Properties predicted by machine learning for materials that may not exist (not calculations):

Calculations on barium copper gold nitride (Ba2CuAuN) (P2_1/m, #11) with ML-r2SCAN+rVV10 yield a width of the hyperbolic region of 0.170 eV. Calculations on the Ir-Pt compound IrPt4 (P-3m1, #164) with ML-r2SCAN meta-GGA yield a width of the hyperbolic region of 0.000 eV.